Be4CdS5 (space group C2/m)
functional: ML-HSE06
predicted Eg: 3.41 eV